Surrogate-model predictions

Within ML-r2SCAN+rVV10, the tetragonal TiAl(001)/rhombohedral RbSmO2(10-11) interface (remark: this method failed a lab check: work of separation) is found to have a work of separation of 0.86 J/m². Within ML-r2SCAN+rVV10, Pnnm Pd2B(110) on P4/mbm YB4(100) is found to have a work of separation of 3.05 J/m². Within ML-r2SCAN+rVV10, Pm-3m FeNi3(110) on R-3c NaNO3(10-11) (remark: this method failed a lab check: work of separation) is found to have a work of separation of 0.89 J/m². Within ML-r2SCAN+rVV10, the tetragonal NbP(103)/cubic Li(110) interface is found to have a work of separation of 2.32 J/m². Within ML-r2SCAN+rVV10, the hexagonal Sc5Ge3(10-10)/cubic TaIr3(100) interface is found to have a work of separation of 4.77 J/m². Within ML-r2SCAN+rVV10, I41/amd YSi2(001) on R-3m Ba2NF(10-14) (remark: this method failed a lab check: work of separation) is found to have a work of separation of 1.63 J/m². the cubic YB12(111)/tetragonal NbTe4(111) interface was studied in ML-r2SCAN+rVV10, where its work of separation equals 1.54 J/m². Fd-3m ZrW2(111) on Fm-3m HgF2(111) was studied in ML-r2SCAN+rVV10 (remark: this method failed a lab check: work of separation), where its work of separation equals 5.16 J/m². the cubic YMg(100)/hexagonal Hf(0001) interface was studied in ML-r2SCAN+rVV10, where its work of separation equals 2.64 J/m². Pbam Ti9Se2(010) on Fm-3m ScSe(100) was studied in ML-r2SCAN+rVV10, where its work of separation equals 1.17 J/m². the hexagonal YGa2(0001)/trigonal BiPO4(10-10) interface was studied in ML-r2SCAN+rVV10 (remark: this method failed a lab check: work of separation), where its work of separation equals 2.53 J/m². Within ML-r2SCAN+rVV10, the orthorhombic BiTi8O7(010)/tetragonal Mg2NF(101) interface (remark: this method failed a lab check: work of separation) is found to have a work of separation of 0.95 J/m². Within ML-r2SCAN+rVV10, the orthorhombic As2O5(100)/cubic SrTiO3(100) interface is found to have a work of separation of 1.69 J/m². Within ML-r2SCAN+rVV10, the hexagonal La(0001)/rhombohedral Ba3V2O8(0001) interface (remark: this method failed a lab check: work of separation) is found to have a work of separation of 0.75 J/m². the hexagonal Ru(10-11)/tetragonal NbGa3(101) interface was studied in ML-r2SCAN+rVV10, where its work of separation equals 4.52 J/m². Within ML-r2SCAN+rVV10, the cubic TiRu(111)/cubic Mo(110) interface is found to have a work of separation of 4.8 J/m². NiAl(110) on Mo-ended MoB2(0001) (rhombohedral MoB2 structure) was studied in ML-r2SCAN+rVV10 (remark: this method has passed no lab check, and failed one on pairs that react), where its work of separation equals 4.17 J/m². Fd-3m SrPd2(100) on Pm-3m FeCo(110) was studied in ML-r2SCAN+rVV10, where its work of separation equals 2.58 J/m². the hexagonal V2AlC(0001)/cubic K2Pt(110) interface was studied in ML-r2SCAN+rVV10 (remark: this method failed a lab check: work of separation), where its work of separation equals 1.83 J/m². Within ML-r2SCAN+rVV10, the tetragonal Pt2Si(100)/tetragonal Cu2HgSiTe4(001) interface (remark: this method failed a lab check: work of separation) is found to have a work of separation of 1.16 J/m². Within ML-r2SCAN+rVV10, Pb(001) on a BaWO4(101) substrate (remark: this method failed a lab check: a work of adhesion's change between two substrates) is found to have a work of separation of 0.33 J/m². Within ML-r2SCAN+rVV10, the cubic Co(111)/tetragonal CuInS2(110) interface (remark: this method failed a lab check: work of separation) is found to have a work of separation of 1.9 J/m². Y(0001) on a NiSi2(111) substrate was studied in ML-r2SCAN+rVV10 (remark: this method has passed no lab check, and failed one on pairs that react), where its work of separation equals 3.03 J/m². the tetragonal V3B2(100)/orthorhombic Cu3Sn(100) interface was studied in ML-r2SCAN+rVV10, where its work of separation equals 3.15 J/m². the monoclinic Cu2SiS3(010)/cubic ZnSe2(110) interface was studied in ML-r2SCAN+rVV10, where its work of separation equals 0.64 J/m². Within ML-r2SCAN+rVV10, the hexagonal LiPd(10-11)/cubic RuAl(100) interface is found to have a work of separation of 3.26 J/m². Within ML-r2SCAN+rVV10, the cubic MgPd(100)/orthorhombic Zr3AlN(021) interface is found to have a work of separation of 4.07 J/m². Within ML-r2SCAN+rVV10, P4/mmm NbIr(101) on I-42m Cu2ZnGeSe4(001) (remark: this method failed a lab check: work of separation) is found to have a work of separation of 1.99 J/m². Ce(111) on a corundum-structured Al2O3(11−20) substrate was studied in ML-r2SCAN+rVV10 (remark: this method failed a lab check: a work of adhesion's change between two substrates), where its work of separation equals 1.81 J/m². Within ML-r2SCAN+rVV10, Mo(110) on a CaMoO4(001) substrate (remark: this method failed a lab check: a work of adhesion's change between two substrates) is found to have a work of separation of 1.75 J/m². Within ML-r2SCAN+rVV10, the tetragonal CoGa3(111)/trigonal Sb2Te(0001) interface is found to have a work of separation of 0.91 J/m². the orthorhombic Hf3AlN(001)/hexagonal BaNiO3(10-10) interface was studied in ML-r2SCAN+rVV10 (remark: this method failed a lab check: work of separation), where its work of separation equals 3.79 J/m².